ML-r²SCAN predicts that orthorhombic InIr5Ta4 (Pmmm, #47) has a plasma frequency of 5.70 eV.
an ML model of a learned potential gives amorphous Al53Sb34Sr13 oxynitride with 30% N a mass density of 4.11 g/cc.
ML-r2SCAN+rVV10 predicts that the ScPO4 (100) (zircon type)/Ir (001) interface (remark: this method failed a lab check) has a work of interfacial separation per unit area of 0.96 J m⁻².
ML-r2SCAN+rVV10 gives amorphous Si72Ti28 oxynitride with 35% N (remark: a learned potential made the glass) a formation energy per atom of -2.31 eV per atom.